Estimates, from a fitted model

For each compound: ML-estimated refraction index; ML-estimated band gap [eV]
K₃Sr₄C₃O₉F₅ 1.5, 6.38
BaGeS3 2.2, 3.06
In₄Bi₆Pt₆O₂₇ 2.6, 1.59
Lu₃Fe₅S₁₂ 3.2, 0.63
CuSF6 (P-1) 1.5, 3.63
Rb₂LiAlF₆ 1.4, 11.01
LiFe₀.₁₄Ni₀.₈₆PO₄ (Pnma, orthorhombic) 1.7, 4.21
Se₅AsAu₆Cl 3.2, 1.22
CsNa₂PdF₅ 1.5, 2.97
BeIn₂O₄ (Pnma, orthorhombic) 2.0, 3.61
Sr9Eu3Ti6B2N18 2.6, 1.40
CuSc₁.₅In₀.₅O₄ 2.2, 2.22
NaPrGeO4 1.8, 4.92
Rb₀.₇Na₀.₃FeO₂ 1.9, 2.66
KGaBr₄ (P2₁/c, monoclinic) 1.7, 4.53
Nd₂Se₃O₉ 1.9, 4.45
K0.93Na0.07AlSiO4 1.5, 7.23
LaPO₃ 1.9, 5.44
ScIO 2.2, 3.38
Ba₀.₆₃Sr₀.₃₇CsF₃ 1.5, 9.58
K₁₃La₃Mg₂Cl₂₆ 1.6, 6.50
KYTi3O8 2.2, 3.24
Ba0.33Mn0.2705Zn0.2705Sr0.129F2 1.5, 5.62
Li₂TeSiH₄ 2.1, 3.22
Ca₂MgAs₂H₄O₁₀ 1.7, 5.55
CsInO₂ 1.9, 3.49
(NH₄)₂PtBr₆ 2.0, 2.07
FeH₄(BrO)₂ 1.8, 3.30
O9PbSi3Zr 1.8, 5.08
YErZn₂Se₅ 2.7, 1.92
Gd₂SiO₅ 1.9, 6.36
Ni₀.₉₇Fe₀.₀₃MnP₂O₇ 1.7, 3.90